Surrogate-model predictions

compound; space group; case; functional; result
α-Ge; -; interstitial Li atom as a nearest neighbour of Zn at a site normally held by Ge; ML-predicted HSE06; fixed-charge binding energy for Zn_Ge(-2) + Li_i(+1) → Zn_Ge–Li_i(-1) 0.71 eV
quartz-type GeO2; -; Al on the Ge site paired with Te replacing an O atom; estimated HSE06; defect-pair binding energy for Al_Ge(0) + Te_O(+2) → Al_Ge–Te_O(+2) 2.74 eV
3C-SiC; -; complex of chlorine replacing a carbon atom and a fluorine atom at an interstitial site; ML-estimated HSE06; charge-neutral pair binding energy 3.52 eV
bixbyite In2O3; -; bromine atom occupying an oxygen site next to tin on the indium site; ML-HSE06; binding energy (positive if they attract) (Br_O(+1) + Sn_In(+1) → Br_O–Sn_In(+2)) -0.59 eV
diamond cubic Si; Fd-3m; interstitial H next to interstitial Na; ML-HSE06; binding energy with the Fermi level at the conduction band's bottom 1 eV
wurtzite AlN; P63mc; Al at an interstitial site next to Y on the Al sublattice; estimated HSE06; binding energy evaluated at mid-gap 0.74 eV
zinc-blende ZnS; -; Ge on Zn's site next to Sr on Zn's site; ML-estimated HSE06; complex binding energy for total charge 0 0.21 eV
beta-gallium sesquioxide; C2/m; O on the Ga site paired with a vanadium interstitial; ML-HSE; binding energy of the complex (positive = bound) for Fermi level at the conduction band minimum 3.89 eV
monoclinic HfO2; -; N at an O site paired with a missing O atom; surrogate HSE06; binding energy (positive if they attract) (between neutral defects) 2.88 eV
2H-WSe2; P63/mmc; nearest-neighbor pair of an extra, interstitial Se atom and Mo substituting for W; ML-HSE06; charge-conserving binding energy for Mo_W(0) + Se_i(0) → Mo_W–Se_i(0) 0.08 eV
Hf0.5Zr0.5O2 in hafnia's polar orthorhombic form, with Hf and Zr in alternate (001) planes; -; complex of a Ge atom occupying a Hf site and a Hf vacancy; ML-HSE06; pair binding energy at total charge -1 0.64 eV
zinc-blende GaP; F-43m; complex of Cd replacing a Ga atom and a Se_P substitution; ML-predicted HSE06; binding energy (attraction positive) for Cd_Ga(-1) + Se_P(+1) → Cd_Ga–Se_P(0) 0.58 eV
rhombohedral LaAlO3; R-3c; nearest-neighbour pair of Ge on the Al sublattice and a single O atom replacing Al; ML-estimated HSE06; energy lowering upon pairing, Ge_Al(0) + O_Al(-3) → Ge_Al–O_Al(-3) 0.37 eV
monoclinic ZrO2; -; S on the O site next to a H atom at an interstitial site; ML-predicted HSE06; defect-pair binding energy for S_O(+4) + H_i(+1) → S_O–H_i(+5) -0.3 eV
alpha-Al2O3; -; N on O's site next to Si on O's site; surrogate HSE06; binding energy evaluated at the conduction band's bottom -0.27 eV
zinc-blende SiGe; F-43m; Ba_Ge substitution paired with lanthanum at a silicon site, an ordered alloy; ML-predicted HSE06; binding energy at E_F = the conduction band's bottom 0.52 eV
bulk hexagonal BN; -; interstitial Na beside Lu replacing a B atom; ML-predicted HSE06; complex binding energy with E_F at the conduction band's bottom 1.92 eV
α-quartz SiO2; -; As atom occupying an O site next to a Sr_Si substitution; ML-estimated HSE06; charge-conserving binding energy for As_O(-1) + Sr_Si(-2) → As_O–Sr_Si(-3) -0.81 eV
anatase (TiO2); -; complex of S substituting for O and a F_i interstitial; estimated HSE06; reaction energy gain for S_O(+4) + F_i(-1) → S_O–F_i(+3) 1.01 eV
sinoite (Si2N2O); -; In_Si substitution paired with a Te_N substitution; ML-estimated HSE06; complex binding energy for total charge 0 1.14 eV
Cu2O; Pn-3m; As on O's site next to interstitial Co; surrogate HSE06; pair binding energy at total charge +2 1.08 eV
C; Fd-3m; Mo substituting for C directly beside the Te_C substitutional defect; ML-HSE06; binding energy for Mo_C(+1) + Te_C(+1) → Mo_C–Te_C(+2) 0.92 eV
zinc-blende GaAs; -; O atom at an interstitial site beside a Cu atom occupying a Ga site; ML-estimated HSE06; charge-conserving binding energy for Cu_Ga(-2) + O_i(0) → Cu_Ga–O_i(-2) 0.03 eV
A-La2O3; -; one Cu atom in an interstitial position in the first coordination shell of As on the La sublattice; ML-estimated HSE06; binding energy associated with As_La(+2) + Cu_i(+1) → As_La–Cu_i(+3) 0.56 eV
ZnTe; F-43m; nearest-neighbor pair of titanium in place of one zinc atom and lanthanum at a zinc site; ML-predicted HSE06; binding energy evaluated at the valence band's top -0.43 eV
hafnon, HfSiO4; -; Zn on Si's site next to interstitial Cl; surrogate HSE06; energy gain upon Zn_Si(-2) + Cl_i(0) → Zn_Si–Cl_i(-2) 0.69 eV
β-Si3N4; -; Hf_Si-V_Si complex; estimated HSE06; binding energy of the pair in charge state -4 1.41 eV
cubic CeO2; -; Ag on Ce's site next to interstitial Mn; surrogate HSE06; binding energy (positive if they attract) (Ag_Ce(-2) + Mn_i(+4) → Ag_Ce–Mn_i(+2)) 2.9 eV
cubic Y2O3; -; 1NN complex of the Ge_Y substitutional defect with B at a site normally held by Y; ML-predicted HSE06; neutral-state association energy 0.9 eV
wurtzite GaN; P63mc; interstitial K beside Si in place of one N atom; surrogate HSE06; complex binding energy for total charge +1 0.35 eV
tetragonal SnO; -; defect pair of a carbon dopant on a tin site and vanadium in an interstitial position; estimated HSE06; binding energy (positive if they attract) (Fermi level at the valence band's top) 1.14 eV
zinc-blende InP; F-43m; first-neighbour pair formed by As at a site normally held by In and the As-on-In substitution; surrogate HSE06; energy gain upon As_In(0) + As_In(0) → As_In–As_In(0) 0.36 eV